Surrogate-model predictions

Cr₂AlC(0001) (P6₃/mmc) grown on Pt₂Si(100) (I4/mmm)
functional: ML-estimated r2SCAN+rVV10
work of separation per unit area: 4.36 J m⁻²

P-6m2 NbN(10-12) on P42/mnm FeF2(001)
functional: ML-estimated r2SCAN+rVV10
remark: this method failed a lab check: work of separation
work of separation per unit area: 2.49 J m⁻²

P6/mmm TiB2(10-12) on Fm-3m Li2Se(110)
functional: ML-estimated r2SCAN+rVV10
remark: this method failed a lab check: work of separation
work of separation per unit area: 1.23 J m⁻²

HfO₂(001) (P4₂/nmc) grown on CuAlS₂(110) (I-42d)
functional: ML-estimated r2SCAN+rVV10
work of separation per unit area: 1.57 J m⁻²

NbB₂(10-11) (P6/mmm) grown on Li₂Te(110) (Fm-3m)
functional: ML-estimated r2SCAN+rVV10
remark: this method failed a lab check: work of separation
work of separation per unit area: 0.82 J m⁻²

Pd₂Si(11−21) covered by Ca(111)
functional: ML-estimated r2SCAN+rVV10
remark: this method has passed no lab check, and failed one on pairs that react
interface separation energy: 2.39 J m⁻²

I41/amd Sn(110) on Fm-3m GeTe(100)
functional: ML-estimated r2SCAN+rVV10
remark: this method failed a lab check: work of separation
work of separation per unit area: 0.73 J m⁻²

P63/mmc Mg(0001) on P6/mmm FeSn(0001)
functional: ML-estimated r2SCAN+rVV10
work of separation per unit area: 2.2 J m⁻²

PtTe₂(0001) (P-3m1) grown on VNi₃(001) (I4/mmm)
functional: ML-estimated r2SCAN+rVV10
work of separation per unit area: 2.24 J m⁻²

Pm-3m ZrIr3(100) on P42/mnm IrO2(101)
functional: ML-estimated r2SCAN+rVV10
work of separation per unit area: 4.31 J m⁻²

P42/mnm Ti2N(111) on Cmcm YGe3(010)
functional: ML-estimated r2SCAN+rVV10
work of separation per unit area: 3.62 J m⁻²

SrHg(110) (Pm-3m) grown on Be(0001) (P6₃/mmc)
functional: ML-estimated r2SCAN+rVV10
work of separation per unit area: 1.87 J m⁻²